Calculated results with some random noise added

Formula & Symmetry & System & Functional & Remark & Result \\
\hline
4H-CSi & - & $\mathrm{N_{i}}$–$\mathrm{S_{C}}$ & approximate HSE06 & N_i can rearrange into a lower defect & pairing energy (($\mathrm{S_{C}}$–$\mathrm{N_{i}}$)$^{-}$ formed from $\mathrm{S_{C}}^{0}$ + $\mathrm{N_{i}}^{-}$, positive means attraction) 0.48 eV \\
m-O$_2$Zr & - & $\mathrm{V_{O}}$–$\mathrm{Ta_{Zr}}$ & approximate HSE06 & - & transition level ε(2+/+) measured from the VBM 3.49 eV \\
monoclinic HfO2 & P21/c & In on Hf's site next to N on O's site & approximate HSE06 & - & pairing energy (($\mathrm{In_{Hf}}$–$\mathrm{N_{O}}$)$^{4+}$ formed from $\mathrm{In_{Hf}}^{0}$ + $\mathrm{N_{O}}^{4+}$, positive means attraction) 1.38 eV \\
Ge & - & $\mathrm{F_{i}}$–$\mathrm{C_{Ge}}$ & approximate HSE06 & - & transition level ε(+/-) measured from the VBM 0.4 eV \\
wurtzite GaN & P63mc & Mg on Ga's site next to a vacancy of Ga & approximate HSE06 & the host may rearrange around Mg_Ga–v_Ga(0); Mg_Ga–v_Ga can rearrange into a lower defect & pairing energy (neutral pair from neutral constituents, positive means attraction) 1.03 eV \\
zinc-blende GaAs & F-43m & Be on Ga's site next to a vacancy of Ga & approximate HSE06 & Be_Ga–v_Ga can rearrange into a lower defect; v_Ga can rearrange into a lower defect & pairing energy (($\mathrm{Be_{Ga}}$–$\mathrm{V_{Ga}}$)$^{-}$ formed from $\mathrm{Be_{Ga}}^{-}$ + $\mathrm{V_{Ga}}^{0}$, positive means attraction) -0.8 eV \\
beta-Ga2O3 & C2/m & Li on Ga's site next to N on O's site & approximate HSE06 & Li_Ga–N_O(+5) has rearranged away from the named sites; the host may rearrange around Li_Ga–N_O(+5); Li_Ga–N_O(+5) may not be converged & pairing energy (($\mathrm{Li_{Ga}}$–$\mathrm{N_{O}}$)$^{5+}$ formed from $\mathrm{Li_{Ga}}^{+}$ + $\mathrm{N_{O}}^{4+}$, positive means attraction) 3.49 eV \\
ordered Hf$_{0.5}$Zr$_{0.5}$O$_2$ & Pc & $\mathrm{H_{i}}$–$\mathrm{Al_{Zr}}$, an ordered alloy & approximate HSE06 & - & pairing energy (Fermi level in the middle of the gap, positive means attraction) 0.58 eV \\